Estimated by a model fitted to DFT

Task: estimate the ML-r2SCAN+rVV10 result for YbHg(110) (Pm-3m)/Co2Si(100) (Pnma).
Answer: work per unit area to separate the interface into two free surfaces 3 J/m²

Q: What does ML-r2SCAN+rVV10 give for CoPt(100) (P4/mmm)/TeO3(01-12) (R-3c) (remark: this method failed a lab check: work of separation)?
A: The work per unit area to separate the interface into two free surfaces is 3.19 J/m².

Q: What does ML-r2SCAN+rVV10 give for LiPd(10-10) (P-6m2)/SrCN2(11-20) (R-3m) (remark: this method failed a lab check: work of separation)?
A: The work per unit area to separate the interface into two free surfaces is 1.07 J/m².

Q: What does ML-r2SCAN+rVV10 give for VP(10-10) (P63/mmc)/CdTe(110) (F-43m) (remark: this method failed a lab check: work of separation)?
A: The work per unit area to separate the interface into two free surfaces is 0.54 J/m².